Estimates, from a fitted model

Columns: ML-estimated compression modulus [GPa]; ML-estimated Young's modulus [GPa]; ML-estimated thermal conductivity [W/(m K)]
Nd₆Ni₃B₃Te₈S₃, 64, 79, 1.3
Ba₂GdFe₃SO₇, 98, 120, 2.1
PdSbBi, 84, 74, 15
As0.8P0.2, 35.6, 60, 4.7
Co₀.₈Zn₀.₂F₂ (P4₂/mnm, #136), 106, 100, 3.4
Ir₀.₆Os₀.₄, 375, 589, 90
Be₅Al₂Au₉, 147, 110, 29
RbPF₆, 12.9, 17, 1.5
Ho₃P₅Rh₇, 176, 220, 14
HoMg2V3O11, 98, 120, 2.7
Al₆P, 81, 100, 34
AlCo₂Si, 205, 260, 38
In3Ag, 49.8, 30, 53
K₃AsS₄, 18.6, 17, 1.2
O₈RuSmTm₃, 164, 190, 1.9
CsGaH₄, 9.2, 13, 1.8
Mg3Ti3Al2O12, 161, 230, 4.0
LiRuO2, 138, 150, 7.2
Hf₃Mn₈Ta, 158, 220, 7.9
Sn₀.₇Sb₀.₃Cu, 77, 100, 49
Ti₃Si₀.₃Ge₀.₇C₂, 178, 320, 33
NaOs2P2, 114, 150, 13
Ta0.24W0.76B, 345, 539, 39
LiMnF3, 74, 80, 2.6
CsI₀.₉₂Br₀.₀₈, 12.8, 17, 0.8
Eu(AlS₂)₂, 43.2, 62, 1.9
MgP2Sn, 63, 74, 7.8
BaInIO₂, 51, 63, 2.0
Mn2Nb9S6, 152, 190, 4.8
YAs₂Pt₂O, 145, 140, 4.0
Ca₀.₆Sr₀.₄Si₂ (Pnma, #62), 59, 90, 11
Rb₃CaF₇, 31.4, 34, 1.2